Estimates, from a fitted model

# ML-estimated stiffness coefficient C11 [GPa]; ML-estimated thermal conductivity [W/(cm K)]; ML-estimated bulk modulus B [GPa]; ML-estimated Debye characteristic temperature [K]; ML-estimated enthalpy of formation from the elements [eV/atom]
RbS2: 24.0, 0.009, 14, 168, -0.8
Ca4AsH3I2: 79, 0.017, 32, 270, -1.2
K4CO4: 58, 0.013, 33, 282, -1.8
LaTbMoO5 (lanthanum terbium molybdenum oxide): 235, 0.026, 130, 419, -3.2
NiF1.8Cl0.2: 144, 0.051, 100, 432, -2.1
LiClO3 (lithium chlorate): 52, 0.017, 27, 352, -0.78
Nb1.07S1.96Se0.04: 175, 0.054, 58, 298, -1.2
In2NiO4 (indium nickel oxide): 235, 0.071, 180, 409, -1.7
Al3Ru intermetallic: 243, 0.10, 130, 485, -0.53
NbN0.0492C0.7708: 497, 0.23, 270, 629, -0.70
Na0.3K0.7F (sodium potassium fluoride): 72, 0.041, 36, 363, -3.0
Cr0.84Ni5.16: 264, 0.46, 190, 476, 0.00
CuRu intermetallic: 300, 0.48, 210, 392, 0.17
GeN: 135, 0.51, 80, 433, -0.18
Ir(TeO4)2: 232, 0.13, 150, 423, -0.9
SrMg(CO3)2: 187, 0.031, 80, 492, -2.4
Mg0.33Nb0.67PbO3 (magnesium niobium lead oxide): 152, 0.014, 100, 339, -2.3
Ni0.9Mn0.1 intermetallic: 253, 0.79, 180, 447, -0.09
Rb4TlSbCl12: 18.1, 0.0054, 12, 139, -1.6
Tl2S3 (thallium(III) sulfide): 38.5, 0.0074, 24, 142, -0.24
MgZn0.95Ni0.05C2O6: 266, 0.045, 120, 605, -2.0
K6HoHO4: 63, 0.015, 35, 285, -1.8
CuFe2Si2 (copper iron silicide): 326, 0.078, 170, 522, -0.25
LiMnInO4 (lithium manganese indium oxide): 207, 0.037, 130, 472, -2.0
Nb0.7Mo0.3 intermetallic (Im-3m): 307, 0.65, 200, 321, -0.09
NaGaSe2 (sodium gallium selenide): 58, 0.016, 31, 207, -1.0
CdBr (cadmium bromide): 30.9, 0.011, 21, 138, -0.80
Ba3In2Se6 (barium indium selenide): 63, 0.0059, 35, 180, -1.6
Hf0.12Zr0.88Zn2: 187, 0.19, 110, 327, -0.39
CrGe2: 211, 0.039, 120, 467, -0.04
MnSi2: 332, 0.10, 150, 729, -0.28
NbTi0.99Zr0.01V: 167, 0.15, 140, 271, -0.03